ScP2O6 in No. 8, at 300 kelvin; ML-r2SCAN+U; isotopically pure lattice thermal conductivity: 2.50 W/(m K)
NaCaCl3 in No. 148, temperature: 300; ML-r2SCAN+rVV10; mean lattice thermal conductivity with one isotope of each element at 300 K by the Boltzmann equation in r2SCAN: 1.58 W/(m K)
BaGe2As2 in No. 105, at 300 kelvin; ML-DFT-r2SCAN; isotopically pure lattice thermal conductivity: 1.57 W/(m K)
Na9Cu7O8 in Cmc21, at 300 K; ML-r2SCAN+rVV10; isotopically pure lattice thermal conductivity: 1.69 W/(m K)
AgPSe in No. 5; ML-DFT-r2SCAN; mean lattice thermal conductivity with one isotope of each element at 300 K by the Boltzmann equation in r2SCAN: 1.23 W/(m K)
LaPS in No. 62, at 300 kelvin; ML-DFT-r2SCAN; isotopically pure lattice thermal conductivity: 5.1 W/(m K)
CaNi2O5 in No. 59, at 300 kelvin; ML-r2SCAN+U; isotopically pure lattice thermal conductivity: 9.1 W/(m K)
Ca2(SiP2)F2 in No. 164, at 300 kelvin; ML-DFT-r2SCAN; isotopically pure lattice thermal conductivity: 6.4 W/(m K)
Cd2Zn2Te3Se in No. 5; ML-r2SCAN+rVV10; mean lattice thermal conductivity with one isotope of each element at 300 K by the Boltzmann equation in r2SCAN: 4.8 W/(m K)
CeSbS in No. 52, temperature: 300; ML-r2SCAN+rVV10; mean lattice thermal conductivity with one isotope of each element at 300 K by the Boltzmann equation in r2SCAN: 3.3 W/(m K)
Sm3NaSiS7 in No. 173, at 300 kelvin; ML-DFT-r2SCAN; isotopically pure lattice thermal conductivity: 2.26 W/(m K)
NiTe6O13 in No. 24, at 300 kelvin; ML-r2SCAN+U; isotopically pure lattice thermal conductivity: 1.28 W/(m K)
CaSc2Te4 in No. 12, temperature: 300; ML-DFT-r2SCAN; mean lattice thermal conductivity with one isotope of each element at 300 K by the Boltzmann equation in r2SCAN: 3.3 W/(m K)
Li2Lu2Te2SO in No. 7, at 300 kelvin; ML-r2SCAN+rVV10; isotopically pure lattice thermal conductivity: 3.04 W/(m K)
La2NiSnS6 in No. 14, at 300 kelvin; ML-r2SCAN+rVV10; isotopically pure lattice thermal conductivity: 2.18 W/(m K)
RbGdS2 in R-3m, at 300 K; ML-r2SCAN+rVV10; isotopically pure lattice thermal conductivity: 4.4 W/(m K)